Neural-network predictions for possibly hypothetical materials (not calculations).

Sn2P2Se6 (Pc), (100) surface / ML-r²SCAN+rVV10 / ionization energy 5.72 eV
HfRh/c-BN (110) / ML-r2SCAN meta-GGA / specific interfacial energy 2.74 J/m^2
GeLaMnO5 (No. 2) / ML-HSE06 hybrid DFT / electronic dielectric constant 4.06
CaMgO12W6 (No. 156), absolute temperature 300 K / ML-r²SCAN+U / isotopically pure lattice thermal conductivity 7.5 W m-1 K-1
B7Sc3W (No. 63), (0 1 0) slab / ML-r2SCAN meta-GGA / surface energy γ 2.51 J/m^2
Ruddlesden–Popper Ba3O7Sn2, (1 0 0) slab, from the bulk band edges / ML-r2SCAN meta-GGA / ionization energy 4.80 eV
MgO6Pt2Zn (No. 65), Zn-on-Pt antisite (Zn_Pt) / ML-HSE06 hybrid DFT (remark: further charges may be stable) / (1−/0) CTL above the VBM 0.20 eV
SiO2/HfO2 (amorphous, oxide dipole layer with Rb/Sr = 75/25) / ML-r2SCAN meta-GGA (remark: a learned potential made the glass; this method failed a lab check; the HfO2 is largely crystalline) / threshold voltage shift ΔVth -2.014 V
Pnma PbBr2(001) on P4mm PbTiO3(100) / ML-r²SCAN+rVV10 with HSE06 band edges / valence-band offset (PbBr2 minus PbTiO3) -0.32 eV
LiZnFeF6 (C2/c) / ML-r²SCAN+U and HSE06 / ε(0) 8.4
CeK3Np2S6 (No. 12), neutral Np vacancy (V_Np), μ_Np at the Np-rich limit / ML-r²SCAN+rVV10 / defect formation enthalpy ΔHf 3.35 eV
La3ScTe6 (Pnnm), (100) surface / ML-r²SCAN+rVV10 / ionization energy 5.07 eV
AgF6HfK (No. 149) / ML-r2SCAN meta-GGA / optical dielectric constant calculated with r2SCAN 2.07
ML ZrS3 in contact with Ru (10-11) / ML-r²SCAN+rVV10 / rigid work of separation 4.21 J/m^2
a-ScO0.91N0.39/ML MoS2 interface / ML-r²SCAN with hybrid band edges (remark: a learned potential made the glass; this method failed a lab check) / electron tunneling barrier 2.28 eV
B2InMn2 (No. 187) / ML-r2SCAN meta-GGA / bulk modulus B0 128 GPa